formula & space group & functional & remark & result \\
\hline
monolayer BiOCl on VN(100) & - & ML-r²SCAN+rVV10 with HSE06 band edges & this method failed a lab check & Schottky barrier to the conduction band -0.39 eV \\
IrSb2 & Fm-3m & ML-PBEsol + SOC & - & resistivity ρ at 300 K 29.6 μΩ-cm \\
Y2Co5Sb2 & P4/mmm & ML-r2SCAN & - & free-carrier plasma frequency 2.63 eV \\
BiAl(BO3)2 & C2 & ML-r²SCAN+rVV10 & - & E_form -2.49 eV atom⁻¹ \\